Q: What does ML-r2SCAN give for Al₂HfPt₄Y (No. 111)?
A: The ωp is 4.4 eV.